A fitted model's guesses (not simulated directly)

B2SeS2 [P-4m2] | ML-r2SCAN+rVV10 | effective mass of electrons 0.41 m₀
Ba2TiMn2S2O14 [Imma] | ML-r2SCAN+U | effective mass of electrons 2.48 m₀
K3YTe3 [P213] | ML-r2SCAN+rVV10 | effective mass of electrons 3.0 m₀
Li2BiPuO6 [R3] | ML-DFT-r2SCAN | effective mass of electrons 4.5 m₀
Rb3Y3PuS8 [R-3m] | ML-r2SCAN+rVV10 | effective mass of electrons 8.3 m₀
C18H10F12I2P2 [P-1] | ML-r2SCAN+rVV10 | effective mass of electrons 4.1 m₀
C14H14ClNO6 [P-1] | ML-r2SCAN+rVV10 | effective mass of electrons 8.6 m₀
Rb3RuO3 [Cmcm] | ML-DFT-r2SCAN | effective mass of electrons 20.3 m₀
CaHfSiO5 [C2/c] | ML-DFT-r2SCAN | effective mass of electrons 0.89 m₀
ErRuO4 [P21/c] | ML-DFT-r2SCAN | effective mass of electrons 1.92 m₀
RbTlH4Br6 [Pmmn] | ML-r2SCAN+rVV10 | effective mass of electrons 0.68 m₀
Ba3Sb2Te7 [C2/c] | ML-r2SCAN+rVV10 | effective mass of electrons 0.56 m₀
GaMn2O6 [Cm] | ML-r2SCAN+U | effective mass of electrons 5.7 m₀
K2Sc2P2O [P-1] | ML-DFT-r2SCAN | effective mass of electrons 1.05 m₀
Bi3TiSbO9 [P21] | ML-DFT-r2SCAN | effective mass of electrons 1.27 m₀
B4TeSeF12 [R-3] | ML-r2SCAN+rVV10 | effective mass of electrons 9.0 m₀
K3Y3PaS8 [R-3m] | ML-r2SCAN+rVV10 | effective mass of electrons 0.87 m₀
Rb2ZnNb6Cl18 [R-3] | ML-DFT-r2SCAN | effective mass of electrons 19.1 m₀
Ba3Ni4Pt2Pb3O18 [P1] | ML-r2SCAN+U | effective mass of electrons 1.57 m₀
C7H5Cl2O2Re [P21/m] | ML-r2SCAN+rVV10 | effective mass of electrons 6.5 m₀
C12H16ZnN2O8 [P-1] | ML-r2SCAN+rVV10 | effective mass of electrons 7.6 m₀
Rb2YNpS4 [P2/m] | ML-r2SCAN+rVV10 | effective mass of electrons 0.52 m₀
GaSbS3 [Pnma], carriers: electrons | ML-HSE06 with spin-orbit coupling where it matters, over all directions | effective mass of electrons 0.52 m₀
Hf2NiTe6PtO18 [P-1] | ML-r2SCAN+U | effective mass of electrons 2.9 m₀